an ML model of the study of a defect (r2SCAN, against HSE06's band edges) gives Cd(Si) in CSi (#186) (remark: further charges may be stable) a ΔH_f of the defect at E_F = E_VBM + E_g/2 in its most favorable growth limit of 5.53 eV.

an ML model of the study of a defect (r2SCAN+rVV10, against HSE06's band edges) predicts that interstitial H in CdIn4As4S (R3m) (remark: further charges may be stable) has a ΔH_f of the defect at E_F = E_VBM + E_g/2 in its most favorable growth limit of 1.25 eV.

ML-r2SCAN with HSE06 band edges gives Al on Zn's site in ZnSc2O4 (Fd-3m) (in the growth that favours it most) (remark: further charges may be stable) a defect formation energy with E_F halfway between the VBM and CBM of -0.27 eV.

ML-r2SCAN+rVV10 with HSE06 band edges predicts that Cl on O's site in MgHgCd2O4 (I-42m) (in the growth that favours it most) (remark: further charges may be stable) has a defect formation energy with E_F halfway between the VBM and CBM of 0.01 eV.